These calculated values have been blurred a little, so none is exact

When V_O-V_Hf in monoclinic hafnium(IV) oxide (P2_1/c) is calculated with approximate HSE06 (remark: the host may rearrange around v_Hf–v_O(0)), the (0/2-) thermodynamic transition level above the valence band edge is 1.99 eV.